Machine-learning estimates, not calculations

Task: estimate the surrogate HSE06 result for B on Y's site next to interstitial Fe in cubic Y2O3 (remark: shallow levels aren't counted).
Answer: transition level above valence band (+4/+3) 0.18 eV

Q: What does estimated HSE06 give for the Re-on-Mg substitution immediately neighbouring N substituting for O in periclase (MgO) (remark: shallow levels aren't counted)?
A: The transition level above valence band (0/-1) is 5.57 eV.

Q: What does ML-predicted HSE06 give for the first-neighbour pair formed by substitutional As on the N site and F occupying one N site in wurtzite GaN (P63mc) (remark: shallow levels aren't counted)?
A: The (+2/0) level measured from the valence band maximum is 2.37 eV.

Task: estimate the estimated HSE06 result for the W_Zr-N_i pair in monoclinic ZrO2 (P21/c) (remark: shallow levels aren't counted).
Answer: +3/+1 level relative to the VBM 1.94 eV

Q: What does ML-HSE06 give for a nearest-neighbor pair of Sn in place of one Ga atom and Ba substituting for Ga in zinc-blende GaAs (F-43m)?
A: The binding energy (positive if they attract) (between neutral defects) is 1.31 eV.

Q: What does ML-estimated HSE06 give for one F atom in an interstitial position directly beside a single N interstitial in monoclinic HfO2 (P21/c) (remark: shallow levels aren't counted)?
A: The thermodynamic charge transition level (-2/-4) from the valence band is 3.9 eV.

Task: estimate the ML-HSE06 result for H in interstitial configuration in charge state -1 in WSe2 (bulk 2H).
Answer: diffusion barrier 1.23 eV

Task: estimate the ML-predicted HSE06 result for the O monovacancy paired with Mo at a site normally held by Ga at nearest-neighbour distance in monoclinic Ga2O3 (remark: shallow levels aren't counted).
Answer: transition level below conduction band (+3/+2) 1.95 eV